ML-r²SCAN with HSE06 band edges predicts that a H vacancy defect in AlLiRb2H6 (space group R-3m) (remark: further charges may be stable) has a transition level ε(0/1+) measured from the VBM of 2.6 eV. ML-HSE06 predicts that Mo5VMg2N5O5F2 (space group P63/mmc) has an estimated band gap of 1.1 eV.